However they are worded, all statements below give machine-learned estimates of the named method's results, not calculations or measurements. Some random noise has been added.

The value we adopt for the surrogate HSE06 binding energy (positive means attraction) for neutral defects of the F_i–Ni_i pair in CuAu-type GaInAs2 (alloy with ordered site occupancy) is 0.66 eV.
Based on surrogate HSE06, the pair binding energy for neutral pair from neutral constituents (energy released on pairing) for a Pd–Zn defect pair (Pd_i–Zn_i) in hafnium zirconate (Pc, ordered alloy phase) is estimated at about 1.3 eV.
For interstitial Ag next to interstitial Na in alpha-quartz GeO2 (P3121), we find the surrogate HSE06 association energy (energy released on pairing) for neutral pair from neutral constituents to be 0.99 eV.
Method: surrogate HSE06; property: association energy (neutral defects, positive means attraction); structure: the complex formed by a Ca atom occupying an In lattice site and a Zn interstitial in cubic indium(III) oxide; value: 3.52 eV.
Surrogate HSE06 binding energy (positive if they attract) (between neutral defects) for Bi_O–Nb_i in theta-alumina: 3.8 eV.
For a system consisting of Ga on Ti's site next to interstitial Na in anatase TiO2 (I41/amd), the surrogate HSE06 complex binding energy for neutral defects (energy released on pairing) is 2.8 eV.
Property: binding energy (positive if they attract) (between neutral defects); system: an interstitial Co atom neighboring an interstitial Ti atom (Co<sub>i</sub>–Ti<sub>i</sub>) in tetragonal GeO<sub>2</sub>; surrogate HSE06 value: about 0.1 eV.
According to surrogate HSE06, the binding energy Eb (neutral pair from neutral constituents, energy cost of separating the pair) for the N interstitial next to Ru replacing Y (N(i)–Ru(Y)) in cubic Y2O3 equals 1.8 eV.
The surrogate HSE06 number for the E_b (neutral defects, positive means attraction) of the H_i-P_Se complex in ZnSe is 3.5 eV.
The surrogate HSE06 number for the E_b (positive if bound) for neutral defects of Co(i)–Mn(i) in cubic BAs (#216) is 1.2 eV.
Surrogate HSE06 predicts the binding energy of the complex (energy cost of separating the pair) for neutral pair from neutral constituents for a Ca-for-Zr substitution next to a S-for-O substitution (Ca(Zr)–S(O)) in O4SiZr (I41/amd, no. 141) to be 1.4 eV.
